Approximate values from a learned model for materials that may not exist (not calculations)

We ran ML-r2SCAN on orthorhombic Sc5Ru6Co (space group Immm, #71) (remark: probably metallic, and in good metals electrons carry most of the heat) and found that its minimum lattice thermal conductivity is 1.01 W/(m K).
We ran ML-r2SCAN on monoclinic La8AgGa2 (space group C2/m, #12) and found that its volume is 31.2 Å³/atom.
We ran ML-r2SCAN+U on rhombohedral Ce3IrO8 (space group R-3m, #166) and found that its volume is 12.7 Å³/atom.
When BaAu10Al2 (space group Fmmm) is calculated with ML-r2SCAN, the elastic constant (C33) is 147 GPa.